Surrogate-model predictions

We ran ML-estimated r²SCAN+rVV10 on BaNb7O9(001) (P4/mmm) on LaOF(001) (P4/nmm) (remark: this method failed a lab check: work of separation) and found that its ideal work of separation (W_sep) is 1.5 J/m².
We ran ML-estimated r²SCAN+rVV10 on MoSi2(110) (I4/mmm) on AlP(111)A (F-43m) (remark: this method failed a lab check: work of separation) and found that its ideal work of separation (W_sep) is 1.6 J/m².
When Bi3Se4(0001) (R-3m) on Nb(100) (Im-3m) is calculated with ML-estimated r²SCAN+rVV10, the ideal work of separation (W_sep) is 3.4 J/m².
When Mo5Si3(100) (I4/mcm) on NbSb2(10-1) (C2/m) is calculated with ML-estimated r²SCAN+rVV10, the ideal work of separation (W_sep) is 2.5 J/m².